These calculated values have been blurred a little, so none is exact

HfO2 (Pca21), C in place of one O atom next to F replacing an O atom | approximate HSE06 (remark: the host may rearrange around C_O–F_O(+5); C_O–F_O(+5) may not be converged) | position of the +5/+4 level above the VBM 2.52 eV